{"formula": "Ga6MoO12", "sg": "R-3", "case": "Fe on Ga's site", "xc": "an ML model of the study of a defect (r2SCAN, against HSE06's band edges)", "remark": "further charges may be stable", "formation energy of the defect with the Fermi level at mid-gap, under growth conditions that favour it [eV]": 0.2}
{"formula": "Cu2SiS3", "sg": "#36", "case": "F at an interstitial site, in the growth limit that most favours this defect", "xc": "ML-r2SCAN with HSE06 band edges", "remark": "further charges may be stable", "energy of defect formation with the Fermi level at the gap centre [eV]": 1.3}
{"formula": "skutterudite iridium triarsenide", "case": "Sn substitutional on As, in the growth limit that most favours this defect", "xc": "ML-r2SCAN with HSE06 band edges", "remark": "further charges may be stable", "energy of defect formation with the Fermi level at the gap centre [eV]": -0.2}
{"formula": "NaU2Tl3CS8", "sg": "Cc", "case": "B on C's site", "xc": "an ML model of the study of a defect (r2SCAN+rVV10, against HSE06's band edges, with one trapped carrier's self-interaction removed)", "remark": "further charges may be stable", "formation energy of the defect with the Fermi level at mid-gap, under growth conditions that favour it [eV]": 0.2}
{"formula": "Ra7W4O19", "sg": "C2/m", "case": "Y on W's site", "xc": "an ML model of the study of a defect (r2SCAN, against HSE06's band edges)", "remark": "further charges may be stable", "formation energy of the defect with the Fermi level at mid-gap, under growth conditions that favour it [eV]": 1.7}
{"formula": "InAl3As4", "sg": "P-43m", "case": "Be on Al's site, in the growth that favours it most", "xc": "ML-r2SCAN with HSE06 band edges", "remark": "further charges may be stable", "energy of defect formation with the Fermi level at the gap centre [eV]": 0.0}
{"formula": "LiCdScCl6", "sg": "P-31c", "case": "In on Cd's site", "xc": "an ML model of the study of a defect (r2SCAN+rVV10, against HSE06's band edges, with one trapped carrier's self-interaction removed)", "remark": "further charges may be stable", "formation energy of the defect with the Fermi level at mid-gap, under growth conditions that favour it [eV]": -0.2}
{"formula": "Fe4CsSe4", "sg": "#38", "case": "Se vacancy, in the growth limit that most favours this defect", "xc": "ML-r2SCAN with HSE06 band edges", "remark": "further charges may be stable", "energy of defect formation with the Fermi level at the gap centre [eV]": 1.8}
{"formula": "PtPbF6", "sg": "#15", "case": "Ge substitutional on Pt", "xc": "an ML model of the study of a defect (r2SCAN+rVV10, against HSE06's band edges)", "remark": "further charges may be stable", "formation energy of the defect with the Fermi level at mid-gap, under growth conditions that favour it [eV]": 0.3}
{"formula": "MoZnSr2O6", "sg": "#87", "case": "Co substitutional on Zn, in the growth limit that most favours this defect", "xc": "ML-r2SCAN with HSE06 band edges", "remark": "further charges may be stable", "energy of defect formation with the Fermi level at the gap centre [eV]": -0.7}
{"formula": "aluminum monophosphide", "sg": "#216", "case": "B at an interstitial site", "xc": "an ML model of the study of a defect (r2SCAN, against HSE06's band edges)", "remark": "further charges may be stable", "formation energy of the defect with the Fermi level at mid-gap, under growth conditions that favour it [eV]": 4.5}
{"formula": "GeSi3O8", "sg": "#154", "case": "Al substitutional on Ge, in the growth limit that most favours this defect", "xc": "ML-r2SCAN with HSE06 band edges", "remark": "further charges may be stable", "energy of defect formation with the Fermi level at the gap centre [eV]": 0.3}
{"formula": "sodium tetrathiotantalate", "sg": "#69", "case": "Li at an interstitial site", "xc": "an ML model of the study of a defect (r2SCAN+rVV10, against HSE06's band edges, with one trapped carrier's self-interaction removed)", "remark": "further charges may be stable", "formation energy of the defect with the Fermi level at mid-gap, under growth conditions that favour it [eV]": 0.2}
{"formula": "Ag2Na14Pb3O14", "sg": "P21/m", "case": "Pb on Na's site, in the growth that favours it most", "xc": "ML-r2SCAN with HSE06 band edges", "remark": "further charges may be stable", "energy of defect formation with the Fermi level at the gap centre [eV]": 1.1}
{"formula": "distrontium silicide", "sg": "#62", "case": "Er substitutional on Sr, in the growth limit that most favours this defect", "xc": "ML-r2SCAN with HSE06 band edges", "remark": "further charges may be stable", "energy of defect formation with the Fermi level at the gap centre [eV]": 0.1}
{"formula": "GaZnCuS3", "sg": "#8", "case": "Cu on the Ga site, in the growth limit that most favours this defect", "xc": "ML-r2SCAN with HSE06 band edges", "remark": "further charges may be stable", "energy of defect formation with the Fermi level at the gap centre [eV]": -0.1}
{"formula": "trizinc divanadate", "sg": "#64", "case": "Si substitutional on vanadium", "xc": "an ML model of the study of a defect (r2SCAN, against HSE06's band edges)", "remark": "further charges may be stable", "formation energy of the defect with the Fermi level at mid-gap, under growth conditions that favour it [eV]": 0.8}
{"formula": "aluminium nitride", "sg": "#136", "case": "N on the Al site, in the growth limit that most favours this defect", "xc": "ML-r2SCAN with HSE06 band edges", "remark": "further charges may be stable", "energy of defect formation with the Fermi level at the gap centre [eV]": 8.4}
{"formula": "Cr2MgBaO8", "sg": "#8", "case": "P substitutional on Cr, in the growth limit that most favours this defect", "xc": "ML-r2SCAN with HSE06 band edges", "remark": "further charges may be stable", "energy of defect formation with the Fermi level at the gap centre [eV]": 1.3}
{"formula": "Mg2K2CsP3O11", "sg": "#2", "case": "O vacancy, in the growth limit that most favours this defect", "xc": "ML-r2SCAN with HSE06 band edges", "remark": "further charges may be stable", "energy of defect formation with the Fermi level at the gap centre [eV]": 1.1}
{"formula": "CdP2", "sg": "Pna21", "case": "Se on P's site, in the growth that favours it most", "xc": "ML-r2SCAN with HSE06 band edges", "remark": "further charges may be stable", "energy of defect formation with the Fermi level at the gap centre [eV]": 1.3}
{"formula": "Mg3GeO", "sg": "P63/mmc", "case": "interstitial H, in the growth that favours it most", "xc": "ML-r2SCAN+rVV10 with HSE06 band edges", "remark": "further charges may be stable", "energy of defect formation with the Fermi level at the gap centre [eV]": 1.3}
{"formula": "W2ScAgO8", "sg": "#49", "case": "interstitial O, in the growth limit that most favours this defect", "xc": "ML-r2SCAN with HSE06 band edges", "remark": "further charges may be stable", "energy of defect formation with the Fermi level at the gap centre [eV]": 2.3}